Compound, Method, Remark, Work of adhesion W_ad (at most 2γ_metal) [J m⁻²]
CuZn (110) on a LiNbO3 (11−20) substrate, ML-r2SCAN+rVV10, this method failed a lab check, 0.73
Y (0001) on a zinc blende-type SiC (110) substrate, ML-r2SCAN+rVV10, this method failed a lab check, 2.39
Ir (001) on a La-ended La2SiO5 (010) substrate, ML-r2SCAN+rVV10, this method failed a lab check, 1.33
Ni (111) on a TaB (111) substrate, ML-r2SCAN+rVV10, this method failed a lab check, 4.73